Rough figures, taken from calculations and perturbed at random

formula	space group	case	method	result
AlN	-	Si–Y complex (Si_Al–Y_Al)	approximate HSE06 hybrid DFT	E(1+/0) - E_VBM 5.29 eV
monoclinic ZrO2	P21/c	C on O's site next to La on Zr's site	approximate HSE06 hybrid DFT	E(0/1-) - E_VBM 3.06 eV